trigonal ordered Hf₁.₅Zr₁.₅MnO₈ (No. 163); ML-r2SCAN+rVV10; cell volume per atom 11.1 Å³/atom
monoclinic Cu₂NiO₃ (No. 5); ML-r2SCAN+U and HSE06; wavenumber ν̃ of the most intense IR line 465 cm-1
tetragonal CaZn₄Rh₅ (No. 123); ML-r2SCAN; Young's modulus (Y) 170 GPa
monoclinic CaYGaGeO₆ (No. 6); ML-r2SCAN; effective longitudinal optical phonon frequency 75.0 meV